| Compound | Method | Remark | Schottky barrier to the conduction band [eV] |
|---|---|---|---|
| Ni3Si–GaSb(001) interface | ML-r2SCAN with HSE06 band edges | this method failed a lab check | 0.41 |